Machine-learning estimates, not calculations

The V_Ga-Li_i complex in wurtzite GaN (space group P63mc) was studied in ML-HSE06, where its fixed-charge binding energy for v_Ga(0) + Li_i(+1) → v_Ga–Li_i(+1) equals 1.09 eV. Within surrogate HSE06, a complex of B on the Al site and Ca substituting for Al in α-Al2O3 (space group R-3c) is found to have a binding energy (positive if they attract) (Fermi level at mid-gap) of 0.48 eV. Within ML-HSE06, the first-neighbour pair formed by the Ni_i defect and N at a site normally held by O in wurtzite ZnO (space group P63mc) is found to have a binding energy in the neutral charge state of 1.85 eV. The Ag_Si-Fe_i complex in Si-I was studied in estimated HSE06, where its binding energy with the Fermi level at the valence band's top equals 0.71 eV. A single O atom replacing Si next to Sb substituting for C in 4H-SiC was studied in estimated HSE06, where its binding energy, neutral complex from neutral partners equals 3.17 eV. Within ML-estimated HSE06, substitutional K on the Al sublattice paired with substitutional La on the Al sublattice in wurtzite AlN is found to have a binding energy with the Fermi level at mid-gap of 0.24 eV. A Fe_La substitution next to interstitial Cu in hexagonal La2O3 (space group P-3m1) was studied in estimated HSE06, where its binding energy for Fe_La(-2) + Cu_i(-1) → Fe_La–Cu_i(-3) equals 0.84 eV. Within ML-HSE06, Ca on In's site next to interstitial Cr in bixbyite In2O3 is found to have a binding energy of the complex formed via Ca_In(0) + Cr_i(+3) → Ca_In–Cr_i(+3) of 1.14 eV. Within estimated HSE06, a complex of Sr occupying one La site and substitutional Sn on the La site at nearest-neighbour separation in rhombohedral LaAlO3 is found to have a fixed-charge binding energy (q = +1) of 0.25 eV. Substitutional In on the Cd site in the first coordination shell of Br on the Te sublattice in zinc-blende CdTe was studied in estimated HSE06, where its energy released by the reaction Br_Te(+1) + In_Cd(+1) → Br_Te–In_Cd(+2) equals -0.28 eV. Within ML-estimated HSE06, Si occupying one Ge site paired with Be occupying one Ge site at nearest-neighbour distance in diamond-cubic Ge (space group Fd-3m) is found to have an energy released by the reaction Be_Ge(-2) + Si_Ge(0) → Be_Ge–Si_Ge(-2) of -0.11 eV. Within surrogate HSE06, Zr at a Ge site next to a Cl interstitial in rutile GeO2 is found to have an association energy for Zr_Ge(0) + Cl_i(+2) → Zr_Ge–Cl_i(+2) of 0.46 eV.